{"compound": "film of crystalline Ta3MoN4 on amorphous HfO2", "method": "ML-r2SCAN", "remark": "a learned potential made the glass", "unrelaxed interfacial separation energy per unit area [J/m^2]": 1.33}
{"compound": "film of Ba3Ni on amorphous Al2O3", "method": "ML-r2SCAN", "remark": "a learned potential made the glass", "unrelaxed interfacial separation energy per unit area [J/m^2]": 2.21}
{"compound": "film of Co3W on amorphous Al2O3", "method": "ML-r2SCAN", "remark": "a learned potential made the glass", "unrelaxed interfacial separation energy per unit area [J/m^2]": 1.82}
{"compound": "film of crystalline Tc3Pt on amorphous ZrO2", "method": "ML-r2SCAN", "remark": "a learned potential made the glass", "unrelaxed interfacial separation energy per unit area [J/m^2]": 2.30}
{"compound": "film of Tc3Ti on amorphous ZrO2", "method": "ML-r2SCAN", "remark": "a learned potential made the glass", "unrelaxed interfacial separation energy per unit area [J/m^2]": 3.21}
{"compound": "film of crystalline Ga3Ir on amorphous HfSiO4, interfacial oxygen 4.5 nm⁻²", "method": "ML-r2SCAN", "remark": "a learned potential made the glass", "unrelaxed interfacial separation energy per unit area [J/m^2]": 1.57}
{"compound": "film of crystalline Os3V on amorphous SiO2", "method": "ML-r2SCAN", "remark": "a learned potential made the glass", "unrelaxed interfacial separation energy per unit area [J/m^2]": 1.16}
{"compound": "film of Re on amorphous SiO2", "method": "ML-r2SCAN", "remark": "a learned potential made the glass", "unrelaxed interfacial separation energy per unit area [J/m^2]": 1.35}